| Crystal | Space group | System | Functional | Result |
|---|---|---|---|---|
| NaInP2S7 | C2 | neutral vacancy on the sulfur sublattice (V_S), S-rich limit | ML-r²SCAN | formation energy 1.07 eV |
| Ca4HfN4 | P-1 | (01-1) slab | ML-r²SCAN | surface energy 1.19 J/m2 |
| WNiB2 | P6_3/mmc | neutral vacancy on the boron sublattice (V_B), B-rich limit | ML-r²SCAN | formation energy 0.29 eV |
| HfSb3O7 | C2 | - | ML-r²SCAN | estimated band gap 1.17 eV |